monoclinic NH4Mg3GaSi3O10(OH)2 [P21, No. 4] was studied in ML-HSE06, where its E_f equals -2.14 eV per atom.
Within ML-r²SCAN with hybrid band edges, the a-Si0.7Zn0.3O1.7/ML MoS2 insulator-semiconductor interface (remark: a learned potential made the glass; this method failed a lab check) is found to have a conduction band offset (Si0.7Zn0.3O1.7 relative to MoS2) of 2.10 eV.
monoclinic Y2NiGe2 [C2/m, No. 12] was studied in ML-r2SCAN, where its estimated bandgap equals 0.00 eV.
monoclinic K2AgAlCl6 [C2, No. 5] was studied in ML-r²SCAN+rVV10, where its estimated bandgap equals 3.71 eV.